Note: every value here is a machine-learned estimate of the named method's result; none was calculated or measured. Some random noise has been added.

The ML-predicted r2SCAN number for the interface segregation energy (lowest-energy interface site minus semiconductor bulk site) of the Mn_i defect in the interfacial region of Ta$_2$Si (CuAl2 type)/Si(100) (remark: an idealized interface) is -1.83 eV.
According to ML-predicted r2SCAN, the segregation energy (minimum dopant energy over interface sites minus its energy within the semiconductor) for an interstitial B atom at the plane of contact between Au$_3$Zn and Si(111) (remark: an idealized interface) equals about -2.8 eV.
The ML-predicted r2SCAN number for the interface segregation energy of N substituting for Si at the interface of CoSi$_2$ on Si(110) (remark: an idealized interface) is -1.3 eV.
In ML-predicted r2SCAN, the interfacial dopant segregation energy associated with the ScNi$_2$Ga/Si(111) interface with interstitial Hf (remark: an idealized interface) is -2.29 eV.
ML-predicted r2SCAN energy of segregation (dopant at the optimal interface site minus dopant in the semiconductor) for an interface between Au and Si(111) containing an extra vanadium atom between lattice sites (remark: an idealized interface): -1.3 eV.
ML-predicted r2SCAN segregation energy per atom (most stable interface position minus a position inside the semiconductor) for one Li atom in an interstitial position located at the Si(110)/NbIr boundary (remark: an idealized interface): about -0.7 eV.
[ML-predicted r2SCAN] The segregation energy for Al at an interstitial site at an interface site in the V$_3$Ge (relaxed from COD 1538974)/SiGe(100) stack (remark: an idealized interface) is -2.3 eV.
Our ML-predicted r2SCAN estimate of the dopant segregation energy (best interface site relative to the semiconductor interior, negative if the interface is preferred) for Ga on the Ge sublattice at the interface of Be on Ge(110) (remark: an idealized interface) is -0.6 eV.
The ML-predicted r2SCAN number for the best-site segregation energy (interface minus semiconductor interior) of the a-Zr$_{0.6}$Tm$_{0.4}$O$_{1.54}$N$_{0.17}$/Si(100) interface with the Ag interstitial (remark: an idealized interface; a learned potential made the glass) is -3.0 eV.
The ML-predicted r2SCAN prediction for the bulk-to-interface segregation energy of a single Be atom replacing Si at an interface site in the Pt$_2$Sn$_3$/Si(110) stack (remark: an idealized interface) is -1.9 eV.
The segregation energy (energy change on moving the dopant from inside the semiconductor to its most stable interface site) obtained with ML-predicted r2SCAN for Ni$_3$Ge (Cu3Au type) on Si(100) with C occupying one Si site at the interface (remark: an idealized interface) is -0.5 eV.
The segregation energy (minimum dopant energy over interface sites minus its energy within the semiconductor) obtained with ML-predicted r2SCAN for an extra Hf atom between lattice sites at the interface that Si(100) forms with YGe (remark: an idealized interface) is about -2.6 eV.
